Compound	Space group	Case	Method	Result
TiPb3O8	No. 47	temperature: 300	ML-DFT-r2SCAN	direction-averaged phonon thermal conductivity of the isotopically pure crystal at 300 K from the Boltzmann transport equation with r2SCAN 7.0 W/m·K
Ca2MgRh2	C2/c	-	ML-DFT-r2SCAN	shear modulus of elasticity 26.5 GPa